Machine-learning estimates, not calculations

HfZrO4 in Pc, Cu_Hf substitutional defect directly beside Lu on the Hf sublattice, an ordered alloy; estimated HSE06; energy released by the reaction Cu_Hf(-3) + Lu_Hf(-1) → Cu_Hf–Lu_Hf(-4): -0.29 eV
wurtzite GaN, 1NN complex of the Li-on-Ga substitution with the Fe interstitial; estimated HSE06; energy gain upon Li_Ga(0) + Fe_i(+2) → Li_Ga–Fe_i(+2): 3.14 eV
ceria (CeO2) in Fm-3m, Fe on the Ce sublattice immediately neighbouring the As_Ce substitutional defect; ML-predicted HSE06; binding energy for As_Ce(+1) + Fe_Ce(-2) → As_Ce–Fe_Ce(-1): 0.72 eV
CaF2 in Fm-3m, complex of Zn on the Ca sublattice and substitutional P on the Ca site at nearest-neighbour separation; ML-estimated HSE06; binding energy (positive if they attract) (between neutral defects): 0.67 eV